Predictions of a model fitted to DFT for materials that may not exist:

| Compound | Symmetry | Functional | Distance to the next conduction band of its spin [eV] |
|---|---|---|---|
| AlCoScO4 | C2/c | ML-r2SCAN+U | 0.05 |
| Ba3Cr2O8 | P1 | ML-r2SCAN+U | 0.03 |
| C5H9CeN2O8 | C2221, orthorhombic | ML-r2SCAN+rVV10 | 0.01 |
| CoInTiF6 | C2/c, monoclinic | ML-r2SCAN+U | 0.00 |
| Li3Ca2NpS6 | Pm, monoclinic | ML-r²SCAN | 0.06 |
| Cs2CdMnBr6 | Pm, monoclinic | ML-r2SCAN+U+rVV10 | 0.84 |
| CsNaNpO3 | Cmcm | ML-r²SCAN | 0.04 |
| K2CuCrF6 | I4/mmm, tetragonal | ML-r2SCAN+U | 0.53 |
| Na2Cr2F7 | P-1 | ML-r²SCAN | 0.20 |
| AgNpGaS4 | Imma, orthorhombic | ML-r2SCAN+rVV10 | 0.05 |
| Ba3AgV2O9 | C2/m | ML-r²SCAN | 2.23 |
| BaNaGaFePbF10 | P-1, triclinic | ML-r2SCAN+U | 0.22 |